# Learned estimates of DFT results for real and hypothetical materials (not simulated directly)

ML-r2SCAN run on a-Si-Al-Sr-O-N (cation ratio Si:Al:Sr = 52:37:11, N/(N+O) = 0.2) (remark: a learned potential made the glass) finished: energy of formation = -2.6 eV/atom
ML-r2SCAN with HSE06 band edges run on CaSiO3 [P21/c], F on O's site, in the growth that favours it most (remark: further charges may be stable) finished: defect formation energy with E_F halfway between the VBM and CBM = 0.3 eV
ML-r2SCAN with HSE06 band edges run on C₂H₄N₆O₂ [C2/c], carbon vacancy (remark: further charges may be stable) finished: (0/−1) defect level above the top of the valence band = 2.8 eV
an ML model of the study of a defect (r2SCAN, against HSE06's band edges) run on KTbS₂ [R-3m], phosphorus at the sulfur position (remark: further charges may be stable) finished: ΔE_f of the defect at midgap under optimal growth conditions for its formation = 1.3 eV